The following values are all machine-learning estimates of the named functional's results, rather than calculations or measurements. Some random noise has been added.

This section concerns Sb on Ce's site next to interstitial Cl in ceria (CeO2) (Fm-3m), whose binding energy (positive if they attract) (between neutral defects) in ML-HSE is about 2.64 eV.
The ML-HSE value of the binding energy (positive if they attract) (between neutral defects) for H on O's site next to P on O's site in monoclinic ZrO2 (P21/c) is 0.11 eV.
For a vacancy–beryllium defect pair (Va_Ca–Be_Ca) in calcium fluoride (Fm-3m, #225), the pair binding energy (neutral pair from neutral constituents, positive means attraction) expected from ML-HSE is about 0.8 eV.
We report the ML-HSE Eb (> 0 is attractive) for neutral defects for a complex of the hafnium vacancy and a cadmium substitutional on hafnium in zircon-type HfSiO₄ as -0.20 eV.
For a complex of a vacant S site and an As dopant on a S site in 2H-molybdenum disulfide, the E_bind (neutral pair from neutral constituents, energy cost of separating the pair) expected from ML-HSE is 1.2 eV.
Turning to the Ag(Al)–Mo(Al) complex in θ-aluminium oxide, the ML-HSE binding energy of the complex (positive means attraction) for neutral pair from neutral constituents amounts to 2.0 eV.
